Estimates, from a fitted model

Table. ML-estimated Young's modulus E [gigapascals].
BaNd4S7: 87
Ni4As8.85Ge3.15: 122
Cs2MgSi (P-43m): 13.4
Sr3B10Cr2: 271
CrCoPd (Fm-3m): 202
W3Au5: 201
MgNi3C0.78B0.22: 166
BaTe13: 34.1